Read every value below as a machine-learned estimate of what the stated method would give, not as a calculation or measurement. Some random noise has been added.

System: a single Na interstitial in the first coordination shell of Sc substituting for Si in SiGe; functional: ML-predicted HSE06; neutral complex binding energy: about 1.7 eV.
We report the ML-predicted HSE06 pairing energy (isolated neutral defects minus neutral pair, positive if bound) for interstitial Ta immediately neighbouring the H interstitial in litharge-type SnO as 1.2 eV.
For the Al-on-Si substitution at the interface that Si(110) forms with ErSi (remark: an idealized interface), the interface segregation energy (referenced to the dopant inside the semiconductor, negative if the best interface site attracts it) at the ML-predicted r2SCAN level of theory is about -0.3 eV.
Modelling CuAu(101) in contact with rock salt-type TaN(110) across an interface containing Al at an areal density of 2.4 nm^-2 (remark: this method has passed no lab check, and failed one on pairs that react) with ML-predicted r2SCAN+rVV10, one finds that the separation energy per unit area (after relaxation, impurity kept on the side that minimizes the energy) is about 2.9 J/m2.
According to ML-predicted HSE06, the defect-pair binding energy (all species neutral, positive for attraction) for S occupying one O site and one Cl atom in an interstitial position in adjacent positions in the anatase TiO2 lattice equals about 1.3 eV.
